Machine-learning estimates, not calculations

{"compound": "F-43m BN(110) on R-3m B6O(01-12)", "method": "ML-estimated r²SCAN+rVV10", "work of separation [J m-2]": 1.8}
{"compound": "Pm-3m Cu3Au(110) on Pna21 MgGeN2(010)", "method": "ML-estimated r²SCAN+rVV10", "remark": "this method failed a lab check: work of separation", "work of separation [J m-2]": 1.79}
{"compound": "Co2MnSi(111)/hexagonal La(0001)", "method": "ML-estimated r²SCAN+rVV10", "work of separation [J m-2]": 3.81}
{"compound": "R-3m Bi2Te2S(0001) on Fm-3m CsF(100)", "method": "ML-estimated r²SCAN+rVV10", "work of separation [J m-2]": 0.19}
{"compound": "CsPbF3(100)/GdNbO4(110)", "method": "ML-estimated r²SCAN+rVV10", "work of separation [J m-2]": 1}
{"compound": "Ta3B2(110)/Nb21S8(100)", "method": "ML-estimated r²SCAN+rVV10", "work of separation [J m-2]": 4.41}
{"compound": "MoP(10-11)/PtS(110)", "method": "ML-estimated r²SCAN+rVV10", "remark": "this method failed a lab check: work of separation", "work of separation [J m-2]": 2.34}
{"compound": "Pm-3n V3Ge(111) on Fd-3m Si(111)", "method": "ML-estimated r²SCAN+rVV10", "remark": "this method failed a lab check: work of separation", "work of separation [J m-2]": 4.32}
{"compound": "Ti2N(110)/Ge(111)", "method": "ML-estimated r²SCAN+rVV10", "remark": "this method failed a lab check: work of separation", "work of separation [J m-2]": 3.59}
{"compound": "P2/c ScNbO4(110) on P42/m PdS(101)", "method": "ML-estimated r²SCAN+rVV10", "work of separation [J m-2]": 0.91}
{"compound": "C2/m Pt3Si(11-1) on R-3m Ba3P2O8(0001)", "method": "ML-estimated r²SCAN+rVV10", "remark": "this method failed a lab check: work of separation", "work of separation [J m-2]": 0.81}
{"compound": "TaB(001)/CuS(0001)", "method": "ML-estimated r²SCAN+rVV10", "work of separation [J m-2]": 3.03}